Estimates for ideal, clean interfaces

P4/mmm MnPd(110) on Fm-3m YH2(110) by ML-estimated r2SCAN+rVV10 -> work of separation W_sep 2.14 J/m²
YGe(010) (Cmcm)/ZrGe(001) (Pnma) by ML-estimated r2SCAN+rVV10 -> work of separation W_sep 2.11 J/m²